A fitted model's guesses for known or invented materials:

Within ML-r²SCAN+rVV10, Cs2CoScTe4 in C2/c, no. 15 (temperature: 300) is found to have an average lattice thermal conductivity κL at room temperature without isotope scattering (Boltzmann transport equation, r2SCAN) of 0.5 W/m·K.